ML-r2SCAN+rVV10 gives Cs2BiH (Pnma) a modulus of rigidity of 4.9 GPa.
ML-r2SCAN+rVV10 gives single-layer GaTe on a WSi2(110) electrode a rigid work of separation of 0.87 J m-2.